These calculated values have been blurred a little, so none is exact

{"formula": "polar orthorhombic HfO2", "case": "Al on Hf's site next to Ti on Hf's site", "xc": "approximate HSE06", "remark": "Al_Hf–Ti_Hf(-8) may not be converged; some electrons of Al_Hf–Ti_Hf(-8) may be the host's own", "binding energy of the -8 complex [eV]": 0.6}
{"formula": "α-Al2O3", "case": "C_Al-Ge_Al complex", "xc": "approximate HSE06", "neutral complex dissociation energy [eV]": 1.8}
{"formula": "4H-SiC", "case": "oxygen replacing a carbon atom paired with a phosphorus atom occupying a carbon site", "xc": "approximate HSE06", "binding energy (positive if they attract) (Fermi level at the conduction band's bottom) [eV]": 1.21}